Properties predicted by machine learning (not first-principles results)

Compound, Symmetry, Case, Theory, Surface formation energy [J m⁻²]
InTi5Sb3(11-22) surface, P63/mcm, -, ML-r²SCAN, 1.17
W6TaN8(10-10) surface, P63/mmc, -, ML-r²SCAN, 2.63
BeSr3O4, Pmn21, (010) surface, ML-r²SCAN, 0.63
lithium tetrafluoronickelate(II) (Li2NiF4), Imma, (011) surface, ML-r²SCAN, 0.64
Zn7Cu3(100) surface, C2/m, -, ML-r²SCAN, 1.16
Cs8(NO2)(N3)7, Pc, (10-1) surface, ML-r²SCAN, 0.16
gallium phosphate (GaPO4), I-4, (110) surface, ML-r²SCAN, 0.97
Mo2TiSr3O9(10-10) surface, P-3m1, -, ML-r²SCAN, 1.41